- TaMg2 (space group I4/mmm), (103) surface plane: ML-r²SCAN E_vac − EF 4.09 eV